Q: What does ML-r2SCAN+U give for Mn2Ga3AsO8 (R-3m, no. 166)?
A: The estimated band gap E_g is 2.09 eV.